Ir2Tb3Ge3 in Cmcm was studied in ML-r2SCAN, where its K_0 equals 117 GPa.
SnHgBr4 in C2/m was studied in ML-HSE06, where its enthalpy of formation equals -0.63 eV atom⁻¹.
HfAg2SiO5 in C2/m was studied in ML-r2SCAN, where its estimated bandgap equals 1.73 eV.
a-SiO2/(Pa,Ga)O_x/a-HfO2 (Pa:Ga = 75:25 in the interlayer) was studied in ML-r2SCAN (remark: a learned potential made the glass; this method failed a lab check; the HfO2 is largely crystalline), where its Vth change equals -0.133 V.
Al2InP3 in Imm2 was studied in ML-HSE06+D3, where its estimated bandgap equals 2.28 eV.
Within ML-r²SCAN+rVV10, melt-quenched amorphous Ta–Ti–Hf–O (16.2 at.% Ta, 8.9 at.% Ti, 5.5 at.% Hf and 69.4 at.% O) (remark: a learned potential made the glass) is found to have a modulus of elasticity of 105 GPa.
Fm-3m KI(110) on Fm-3m Sn(111) was studied in ML-r²SCAN+rVV10 (remark: this method failed a lab check), where its work of separation W_sep equals 0.37 J/m².
SnAg12Te7 in R-3 was studied in ML-r²SCAN+rVV10, where its enthalpy of formation equals -0.06 eV atom⁻¹.